Estimates, from a fitted model

compound | ML-estimated elastic constant C11 [GPa]
ordered Na0.5Cs0.5Cl, 38.3
R-3c Sr9Co7S21, 86
Pd0.2Ru0.8, 472
Co0.06Ni0.94, 271
Co3Sb5.73Te1.27, 170
Nb0.1Mo0.9, 456
Cs2KCdI4Cl, 22.2
Ti0.29V0.71, 173
Br6K2Pd, 22.2
Nb0.9723Co0.0277, 252
Lu3Bi4N3O18, 111
Fm-3m Ni2Ge, 227
CeRu4Ga12, 196
Tl2AgBiBr6, 38.5
Al3Lu3HgO10, 312
I4/mmm ErAl8.46Fe3.54, 257
ScAsO4, 288
LaZn3, 95
KTaS3, 48.5
Bi2HgO4, 72
Tb4Pd0.8Pt0.2Cd, 86
F2, 6.3
Ba0.94Sr0.06BrF, 71
Im-3m Nb0.54Mo0.46, 365
CaNiCd, 92
Pt0.7Co0.3, 337
Im-3m Mo0.95Fe0.05, 433
CoCu3, 189
Mg3Al2Mo6O24, 134
Sm6Co7Al16, 169
BaNaF3, 101
PClO, 21.1